compound, space group, theory, electron work function [eV]
(211)-oriented ZrCo₄B₄ surface, P4₂/n, ML-r2SCAN, 4.69
(0001)-oriented NaYbTe₂ surface, R3̄m, ML-r2SCAN+rVV10, 3.31